# Values estimated by a neural network for materials that may not exist (not calculations)

Formula; Space group; Method; Remark; Result
Th2AsBr2; P-3m1; ML-DFT-r2SCAN; -; mean sound speed 1.64 km/s
rubidium cobalt fluoride; Cmcm; ML-r2SCAN+U; -; electron density of states mass 29 m_e
amorphous Bi59Sn41 oxide; -; ML-r2SCAN+rVV10; a learned potential made the glass; mean bond length 2.190 Å
TiTa4Sc5; P4/mmm; ML-DFT-r2SCAN; -; cohesive energy with spin-orbit coupling 5.40 eV/atom
BaAuGa2Mo; I4mm; ML-DFT-r2SCAN; -; interband ε2 (1 eV) 27.8
Zr2Nb3Al; Cmmm; ML-DFT-r2SCAN; -; mean interband ε2 from 800 to 2500 nm 56.5
Y2SF4; R-3m; ML-DFT-r2SCAN; -; distance to the next valence band 0.005 eV
Mg3TePt12; P4/mmm; ML-DFT-r2SCAN; -; cohesive energy with spin-orbit coupling 4.78 eV/atom